ML estimates for real and hypothetical materials (not simulated directly).

When MnCoSe₆ (P2₁/m) is calculated with ML-r2SCAN+rVV10, the E_form is -0.32 eV per atom.